crystal; space group; system; theory; energy cost of swapping two nearby atoms [eV]
copper tantalum oxide Cu₂Ta₂O₇; No. 43; (Cu_Ta + Ta_Cu) defect complex, charge: 0; ML-r²SCAN; 1.9
Pt₂GaBi intermetallic; No. 11; (Pt_Bi + Bi_Pt) defect complex, charge: 0; ML-r²SCAN; 2.3
yttrium nickel silicide Y₂Ni₂Si₃; No. 63; (Ni_Si + Si_Ni) defect complex, charge: 0; ML-r²SCAN; 1.3
Cu4PbP10; R3m; P and Cu on each other's sites, charge: 0; ML-r²SCAN; 2.3